Estimates, from a fitted model

compound | ML-estimated band gap energy [eV]
CsPb2Br4.5Cl0.5 (I4/mcm): 3.66
NiSr2N2 (I4/mmm): 1.15
YInLa4S9 (P41212): 2.21
Cd11Rb2Sb6P2: 0.44
Ca0.98Ba0.02Zn2Sb2: 0.24
Cd0.25Hg0.75Br2: 3.29
KVSb0.2P1.8S7: 1.67
K3.99Tl0.01Zr3Se15: 1.84
Ru0.95Nb0.05O2 (Pbcn): 0.57
NiCr2Se0.03O3.97: 2.82
Ba2Sb2Se3O2: 1.74
MnY2Te4: 1.25
CsFeSe2O6 (Pnma): 2.67
Sn0.82Ge0.18Se: 0.89
AgGaS0.4Se1.6: 1.95
Y1.98Eu0.02O2S (P-3m1): 4.76
ordered Na0.5Rb1.5O3Sn: 3.59
CdS0.17Se0.83: 1.77
CuGePtS2 (Cmc21): 1.06
Ca0.6Sr0.4O: 6.32
AgScEuS3 (Cmcm): 1.73
Ce0.81Lu0.19O1.9: 3.12
NiO0.92F0.08: 3.82
Li0.85Na0.15F (Fm-3m): 12.10